Estimated by a model fitted to DFT

ML-estimated HSE06 gives N substituting for O beside Li at an Al site in α-Al2O3 (remark: shallow levels aren't counted) a ε(+3/+2) referenced to the valence band edge of 1.08 eV.
surrogate HSE06 predicts that the 1NN complex of substitutional Sr on the Sn site with one K atom in place of a host Sn atom in litharge-type SnO (remark: shallow levels aren't counted) has a thermodynamic 0/-1 level above the valence band of 0.22 eV.
estimated HSE06 predicts that a single Cd atom replacing Hf with substitutional Si on the Hf site as its nearest neighbour in monoclinic HfO2 (P21/c) (remark: shallow levels aren't counted) has a location of ε(+1/0) above the valence band edge of 0.57 eV.
surrogate HSE06 gives Ga substituting for Al immediately neighbouring the H_i defect in wurtzite AlN (remark: shallow levels aren't counted) a position of the +1/-1 level above the VBM of 3.28 eV.
ML-predicted HSE06 gives one Be atom in an interstitial position directly beside the Sn-on-La substitution in hexagonal La2O3 (remark: shallow levels aren't counted) a thermodynamic -1/-3 level above the valence band of 4.7 eV.
ML-predicted HSE06 predicts that interstitial Mn next to interstitial O in 4H-SiC (P63mc) (remark: shallow levels aren't counted) has a thermodynamic charge transition level (+3/+2) from the valence band of 0.07 eV.
ML-predicted HSE06 gives Cl on O's site next to interstitial F in hafnon, HfSiO4 (remark: shallow levels aren't counted) a position of the +3/+2 level above the VBM of 0.01 eV.
ML-HSE06 gives Bi substituting for Si with a single Sr atom replacing Si as its nearest neighbour in silicon (remark: shallow levels aren't counted) a +1/0 ionization level above the VBM of 0.61 eV.
estimated HSE06 gives an extra, interstitial Be atom paired with a Cr_i interstitial in germanium (remark: shallow levels aren't counted) a transition level above valence band (+1/0) of 0.62 eV.
surrogate HSE06 gives the first-neighbour pair formed by the Si_Ti substitutional defect and Al occupying one Ti site in rutile TiO2 (P42/mnm) (remark: shallow levels aren't counted) a transition level for +1/-1 relative to the VBM of 0.48 eV.
ML-HSE06 gives an interstitial Cl atom as a nearest neighbour of a vacancy left by a missing Ga atom in zinc-blende GaAs (F-43m) (remark: shallow levels aren't counted) a ε(0/-1) − E_V of 0.34 eV.
estimated HSE06 predicts that the Ga_i-Li_i pair in wurtzite GaN (remark: shallow levels aren't counted) has a transition level above valence band (+2/0) of 2.95 eV.
ML-HSE06 predicts that Te on O's site next to Ti on Zr's site in monoclinic ZrO2 (remark: shallow levels aren't counted) has a ε(0/-1) referenced to the valence band edge of 3.82 eV.
estimated HSE06 predicts that the nearest-neighbour pair of the As-on-B substitution and the N_As substitutional defect in zinc-blende BAs (remark: shallow levels aren't counted) has a transition level for +1/0 relative to the VBM of 0.97 eV.
estimated HSE06 gives Be at an Y site paired with a Ca_Y substitution in bixbyite Y2O3 (remark: shallow levels aren't counted) a 0/-1 thermodynamic level (from VBM) of 1.48 eV.
ML-estimated HSE06 gives a nearest-neighbor pair of P in place of one N atom and O on the N site in beta-Si3N4 (P63/m) (remark: shallow levels aren't counted) a transition level above valence band (+2/+1) of 0.25 eV.
surrogate HSE06 gives the S_C-Sc_C complex in cubic diamond (C) (remark: shallow levels aren't counted) a thermodynamic 0/-1 level above the valence band of 4.42 eV.
surrogate HSE06 predicts that Zn on W's site next to interstitial Fe in 2H-WSe2 (remark: shallow levels aren't counted) has a transition level above valence band (+1/0) of 0.14 eV.
ML-predicted HSE06 predicts that a complex of Be occupying one Ge site and substitutional Ba on the Ge site at nearest-neighbour separation in rutile GeO2 (P42/mnm) (remark: shallow levels aren't counted) has a transition level above valence band (-3/-4) of 3.04 eV.
ML-HSE06 predicts that Zr on the W sublattice with substitutional F on the S site as its nearest neighbour in bulk 2H-WS2 (remark: shallow levels aren't counted) has a thermodynamic 0/-1 level above the valence band of 0.12 eV.
ML-predicted HSE06 gives iron on the silicon site paired with germanium on the silicon site in low quartz (SiO2) (remark: shallow levels aren't counted) a transition level above valence band (+1/0) of 0.89 eV.
surrogate HSE06 gives interstitial F as a nearest neighbour of Zn substituting for In in zinc-blende InP (remark: shallow levels aren't counted) a transition level above valence band (0/-2) of 0.83 eV.
ML-predicted HSE06 predicts that S substituting for O next to Y at a Ga site in crystalline InGaZnO4, with Ga and Zn ordered in rows (remark: shallow levels aren't counted) has a E(+4/+2) − E_VBM of 0.66 eV.
ML-predicted HSE06 predicts that Fe in place of one Be atom next to Ta on the Be site in wurtzite BeO (remark: shallow levels aren't counted) has a location of ε(0/-1) above the valence band edge of 7.16 eV.